# Neural-network predictions for real and hypothetical materials (not simulated directly)

ML-r²SCAN shifted to the HSE06 gap predicts that RbGaTiO4 (No. 33) has a long-wavelength refractive index of 1.70.

ML-r²SCAN predicts that GdPd2Te2 (I4/mmm) has a C11 of 109 GPa.

ML-r²SCAN predicts that Y11InAg3Ru (P-62m) has a crystal density of 5.72 g/cm^3.

ML-r²SCAN+rVV10 gives Y8In3Te4S (No. 166) a total solar absorptance of an opaque surface of 56.1 %.